{"formula": "hexagonal yttrium monoselenide (YSe)", "sg": "P63/mmc", "xc": "ML-r2SCAN", "heat of formation [eV/atom]": -2.00}
{"formula": "orthorhombic Ru3CaSr5H18", "sg": "Imm2", "xc": "ML-PBEsol", "heat of formation [eV/atom]": -0.58}
{"formula": "Ni3Mo2O9", "sg": "P21/m", "xc": "ML-r2SCAN", "heat of formation [eV/atom]": -1.70}
{"formula": "orthorhombic PdTh2Pm", "sg": "Cmcm", "xc": "ML-r2SCAN", "heat of formation [eV/atom]": -0.37}
{"formula": "orthorhombic Zn2Ca2Sr", "sg": "Cmmm", "xc": "ML-r2SCAN", "heat of formation [eV/atom]": -0.15}
{"formula": "CoIr5", "sg": "Cmmm", "xc": "ML-r2SCAN+rVV10", "heat of formation [eV/atom]": 0.01}
{"formula": "trigonal CrSmTeO6", "sg": "P-31c", "xc": "ML-r2SCAN+U", "heat of formation [eV/atom]": -2.42}
{"formula": "Sn3IrF3", "sg": "R-3c", "xc": "ML-r2SCAN+rVV10", "heat of formation [eV/atom]": -1.63}
{"formula": "BiO2", "sg": "Pna21", "xc": "ML-r2SCAN", "heat of formation [eV/atom]": -1.10}
{"formula": "monoclinic W2SeS3", "sg": "Pm", "xc": "ML-r2SCAN+rVV10", "heat of formation [eV/atom]": -0.83}
{"formula": "Ba2Au3InSb4", "sg": "P-4m2", "xc": "ML-r2SCAN+rVV10", "heat of formation [eV/atom]": -0.64}
{"formula": "hexagonal Co4Fe3B3", "sg": "P63mc", "xc": "ML-r2SCAN", "heat of formation [eV/atom]": -0.17}